Properties predicted by machine learning (not simulated directly).

[ML-DFT-r2SCAN] ZrNiSi3 (space group Cmmm) (remark: probably metallic, and in good metals electrons carry most of the heat): minimal lattice thermal conductivity (k_min) = 1.49 W m-1 K-1
[ML-DFT-r2SCAN] Ag11NiSr (space group C2/m) (remark: probably metallic, and in good metals electrons carry most of the heat): minimal lattice thermal conductivity (k_min) = 0.554 W m-1 K-1
[ML-r²SCAN+rVV10] AgBi5Ti8 (space group I-4) (remark: probably metallic, and in good metals electrons carry most of the heat): minimal lattice thermal conductivity (k_min) = 0.600 W m-1 K-1
[ML-DFT-r2SCAN] MgNi8Sc3 (space group R3m) (remark: probably metallic, and in good metals electrons carry most of the heat): minimal lattice thermal conductivity (k_min) = 1.23 W m-1 K-1
[ML-DFT-r2SCAN] CaO4Sb2 (space group Pbcm): minimal lattice thermal conductivity (k_min) = 0.665 W m-1 K-1
[ML-DFT-r2SCAN] Co2Hf3Ni (space group P4/mmm) (remark: probably metallic, and in good metals electrons carry most of the heat): minimal lattice thermal conductivity (k_min) = 0.810 W m-1 K-1
[ML-DFT-r2SCAN] Ir2RhSn4 (space group R-3m) (remark: probably metallic, and in good metals electrons carry most of the heat): minimal lattice thermal conductivity (k_min) = 0.634 W m-1 K-1
[ML-DFT-r2SCAN] Ag8Ba3Ir4La21Pd4 (space group R-3m) (remark: probably metallic, and in good metals electrons carry most of the heat): minimal lattice thermal conductivity (k_min) = 0.305 W m-1 K-1
[ML-DFT-r2SCAN] Sr3In5Ga2Ge3Ir4 (space group P-3) (remark: probably metallic, and in good metals electrons carry most of the heat): minimal lattice thermal conductivity (k_min) = 0.572 W m-1 K-1
[ML-DFT-r2SCAN] Ag2NiY3 (space group P4/mmm) (remark: probably metallic, and in good metals electrons carry most of the heat): minimal lattice thermal conductivity (k_min) = 0.589 W m-1 K-1
[ML-DFT-r2SCAN] SrSi(AsO4)2 (space group C2/m): minimal lattice thermal conductivity (k_min) = 1.36 W m-1 K-1
[ML-DFT-r2SCAN] Al2PtRh (space group Pmn21) (remark: probably metallic, and in good metals electrons carry most of the heat): minimal lattice thermal conductivity (k_min) = 1.01 W m-1 K-1